Machine-learning estimates, not calculations

Calculations on a nearest-neighbor C_P–Ge_Ga pair in zinc-blende GaP with ML-estimated HSE06 hybrid DFT yield a binding energy (positive if they attract) (C_P(-1) + Ge_Ga(+1) → C_P–Ge_Ga(0)) of 0.56 eV. With surrogate HSE06 hybrid DFT, we obtain for a nearest-neighbor Pt_Si–Ru_Si pair in 4H-SiC a binding energy (positive if they attract) (Pt_Si(-1) + Ru_Si(-1) → Pt_Si–Ru_Si(-2)) of 0.47 eV. With ML-HSE06 hybrid DFT, we obtain for C on O's site next to interstitial Li in alpha-quartz SiO2 (P3221) a binding energy (positive if they attract) (C_O(-2) + Li_i(+1) → C_O–Li_i(-1)) of 3.11 eV. Calculations on a nearest-neighbor Sc_Hf–W_Hf pair in HfO2 (Pca2_1) with surrogate HSE06 hybrid DFT yield a binding energy (positive if they attract) (Sc_Hf(-1) + W_Hf(-3) → Sc_Hf–W_Hf(-4)) of -0.29 eV. Calculations on a nearest-neighbor Co_i–H_i pair in cubic diamond (C) with estimated HSE06 hybrid DFT (remark: shallow levels aren't counted) yield a transition level below conduction band (+1/0) of 3.32 eV. Calculations on Fe on Al's site next to interstitial Li in wurtzite AlN (P63mc) with surrogate HSE06 hybrid DFT yield a binding energy (positive if they attract) (Fe_Al(-1) + Li_i(+1) + e⁻ → Fe_Al–Li_i(-1)) of 1.16 eV. Calculations on S_i migration in bixbyite Y2O3 (Ia-3) (q = +2) with surrogate r2SCAN meta-GGA yield a migration barrier of 1.77 eV. With ML-HSE06 hybrid DFT, we obtain for a nearest-neighbor Cu_Al–Hf_Al pair in alpha-Al2O3 (R-3c) (remark: shallow levels aren't counted) a transition level below conduction band (+2/+1) of 7.97 eV. Calculations on a nearest-neighbor La_Zr–Cu_i pair in monoclinic ZrO2 with surrogate HSE06 hybrid DFT yield a binding energy (positive if they attract) (La_Zr(-1) + Cu_i(-1) → La_Zr–Cu_i(-2)) of 0.17 eV. With ML-predicted HSE06 hybrid DFT, we obtain for a nearest-neighbor Sb_Si–Cr_i pair in diamond cubic Si a binding energy (positive if they attract) (Sb_Si(+1) + Cr_i(0) → Sb_Si–Cr_i(+1)) of 0.08 eV. Calculations on a nearest-neighbor B_Ga–Li_Zn pair in InGaZnO4 (P2/m) (alloy with ordered site occupancy) with ML-estimated HSE06 hybrid DFT yield a binding energy (positive if they attract) (between neutral defects) of 0.36 eV. Calculations on Na on Si's site next to interstitial Be in β-Si3N4 (P63/m) with ML-predicted HSE06 hybrid DFT (remark: shallow levels aren't counted) yield a transition level above valence band (+1/0) of 0.9 eV. Calculations on a nearest-neighbor Mo_Zn–Sn_Zn pair in zincite (ZnO) with ML-predicted HSE06 hybrid DFT yield a binding energy (positive if they attract) (Mo_Zn(+3) + Sn_Zn(+2) → Mo_Zn–Sn_Zn(+5)) of -2.23 eV. Calculations on a nearest-neighbor B_Ga–N_O pair in beta-Ga2O3 with estimated HSE06 hybrid DFT (remark: shallow levels aren't counted) yield a transition level above valence band (0/-1) of 2.65 eV. Calculations on Cr migration by the interstitial mechanism in CdTe (F-43m) (zinc-blende, charge +2) with ML-estimated r2SCAN meta-GGA yield a migration barrier of 0.61 eV. Calculations on Sr on Si's site next to interstitial K in ZrSiO4 (I41/amd) with ML-estimated HSE06 hybrid DFT (remark: shallow levels aren't counted) yield a transition level above valence band (0/-1) of 1.93 eV.